ML-r²SCAN gives BSc5Te4 (I4/m, no. 87) (remark: without LO-TO splitting) a highest zone-center phonon of 480 cm⁻¹.
ML-r2SCAN+rVV10 predicts that As3CaGaSi (Cc, no. 9) (remark: without LO-TO splitting) has a highest zone-center phonon of 414 cm⁻¹.
ML-r2SCAN+rVV10 predicts that Ca3La12SiS23 (Cm) (remark: without LO-TO splitting) has a highest zone-center phonon of 446 cm⁻¹.
ML-r2SCAN+rVV10 predicts that InNa5Se4 (Pbca, no. 61) (remark: without LO-TO splitting) has a highest zone-center phonon of 249 cm⁻¹.
ML-r2SCAN+rVV10 predicts that HfIn2Sn4Te12 (I4_1/amd, no. 141) (remark: without LO-TO splitting) has a highest zone-center phonon of 183 cm⁻¹.
ML-r²SCAN gives Ca4Cu3O9Sc (Pm-3n, no. 223) (remark: without LO-TO splitting) a highest zone-center phonon of 679 cm⁻¹.
ML-r²SCAN predicts that K2MoO12P2W (P31c, no. 159) (remark: without LO-TO splitting) has a highest zone-center phonon of 1169 cm⁻¹.
ML-r2SCAN+rVV10 gives Al5Mg2P3S5 (Pmm2, no. 25) (remark: without LO-TO splitting) a highest zone-center phonon of 521 cm⁻¹.
ML-r²SCAN predicts that Ba2In2SSe3 (P4/nmm, no. 129) (remark: without LO-TO splitting) has a highest zone-center phonon of 268 cm⁻¹.
ML-r²SCAN predicts that Ag4Sb4Sc2SiTe6Zn3 (C2, no. 5) (remark: without LO-TO splitting) has a highest zone-center phonon of 323 cm⁻¹.
ML-r2SCAN+rVV10 predicts that CsRbZrI6 (C2/m) (remark: without LO-TO splitting) has a highest zone-center phonon of 184 cm⁻¹.
ML-r2SCAN+U predicts that FeO5ScTa (Cc, no. 9) (remark: without LO-TO splitting) has a highest zone-center phonon of 815 cm⁻¹.
ML-r2SCAN+rVV10 predicts that Ba2CaMgSe4 (P2/m, no. 10) (remark: without LO-TO splitting) has a highest zone-center phonon of 233 cm⁻¹.
ML-r2SCAN0 gives Sr2ZnSi2O7 (P-421m) (remark: without LO-TO splitting) a highest zone-center phonon of 1050 cm⁻¹.
ML-r2SCAN+rVV10 gives ErRbS2 (R-3m, no. 166) (remark: without LO-TO splitting) a highest zone-center phonon of 282 cm⁻¹.
ML-r²SCAN gives InMoO6Sb (P4_2nm, no. 102) (remark: without LO-TO splitting) a highest zone-center phonon of 767 cm⁻¹.
ML-r²SCAN gives Fe2Ge3Bi12O27 (P-1) (remark: without LO-TO splitting) a highest zone-center phonon of 783 cm⁻¹.
ML-r²SCAN predicts that GeLiNaO4Zn (I-4, no. 82) (remark: without LO-TO splitting) has a highest zone-center phonon of 738 cm⁻¹.
ML-r²SCAN gives F6HgRbRh (P312, no. 149) (remark: without LO-TO splitting) a highest zone-center phonon of 503 cm⁻¹.
ML-r2SCAN+rVV10 gives KLiS3U (Cmcm, no. 63) (remark: without LO-TO splitting) a highest zone-center phonon of 411 cm⁻¹.
ML-r²SCAN predicts that Ca16O48TeTi15 (P1, no. 1) (remark: without LO-TO splitting) has a highest zone-center phonon of 819 cm⁻¹.
ML-r²SCAN gives Mn2Al10VGa4 (Im-3m) (remark: without LO-TO splitting) a highest zone-center phonon of 397 cm⁻¹.
ML-r²SCAN gives Fe2In9 (P2_1/c, no. 14) (remark: without LO-TO splitting) a highest zone-center phonon of 220 cm⁻¹.
ML-r2SCAN+U gives C6Cs2LiMn3O18 (I-4, no. 82) (remark: without LO-TO splitting) a highest zone-center phonon of 1570 cm⁻¹.
ML-r²SCAN predicts that Ca5Ge3O11 (P-1) (remark: without LO-TO splitting) has a highest zone-center phonon of 839 cm⁻¹.
ML-r²SCAN gives Cs3Ir2Cl9 (P63/mmc) (remark: without LO-TO splitting) a highest zone-center phonon of 333 cm⁻¹.
ML-r2SCAN+rVV10 predicts that BaCs2O7Ta2 (I4/mmm, no. 139) (remark: without LO-TO splitting) has a highest zone-center phonon of 749 cm⁻¹.
ML-r2SCAN+U gives Cr9Ga3O19Sr (P1, no. 1) (remark: without LO-TO splitting) a highest zone-center phonon of 734 cm⁻¹.
ML-r2SCAN+rVV10 predicts that Ag3Bi5Na2Sr5Te15 (P2/c, no. 13) (remark: without LO-TO splitting) has a highest zone-center phonon of 168 cm⁻¹.
ML-r2SCAN+rVV10 gives InLiP4Sn2 (I-4, no. 82) (remark: without LO-TO splitting) a highest zone-center phonon of 401 cm⁻¹.
ML-r²SCAN predicts that BiCu2Te2(TaTe4) (Pnma) (remark: without LO-TO splitting) has a highest zone-center phonon of 221 cm⁻¹.
ML-r²SCAN gives Bi2MgO4 (P4_2/mbc, no. 135) (remark: without LO-TO splitting) a highest zone-center phonon of 679 cm⁻¹.